Neural-network predictions for possibly hypothetical materials

crystal; space group; system; method; result
trigonal HfTi2C3; P3m1; -; ML-r2SCAN; calculated density 7.79 g/cm3
orthorhombic ScGeSe4; Cmc21; -; ML-r2SCAN+rVV10; C44 7.3 GPa
Sr4AlVO8; Cmmm; at 300 K; ML-r2SCAN; median lifetime of the phonons responsible for heat conduction 9.2 ps
monoclinic La2Ag3Ga; Cm; -; ML-r2SCAN; reflectivity at 633 nm 60.7 %
orthorhombic Sc2SnS4 (121); Pnma; from the bulk band edges; ML-HSE06; electron affinity (EA) 4.04 eV
monoclinic Pb2BrCl3; C2/m; -; ML-r2SCAN+rVV10 shifted to the HSE06 gap; optical anisotropy Δn (589 nm) 0.067
triclinic Sc(TeO3)F (010); P-1; -; ML-r2SCAN; predicted surface band gap 3.66 eV
monoclinic Mg3Co3(AsO4)4; P21/c; -; ML-r2SCAN+U+rVV10 shifted to the HSE06 gap; RI (long-wavelength limit) 1.76